Learned estimates of DFT results for materials that may not exist

Compound & Space group & Method & Result \\
\hline
Rb2PuS3 & C2/m & ML-r2SCAN+rVV10 & formation energy per atom -1.70 eV/atom \\
Pb(100)/Sb$_2$Te$_3$ monolayer contact & - & ML-r2SCAN+rVV10 & unrelaxed W$_{sep}$ 0.40 J/m2 \\
Ti$_4$VC$_5$ & C2/m, monoclinic & ML-r2SCAN & modulus of rigidity 208 GPa \\
La$_2$Si$_7$(10-11) & P-3m1, trigonal & ML-r2SCAN & γ$_{surf}$ 0.72 J/m2 \\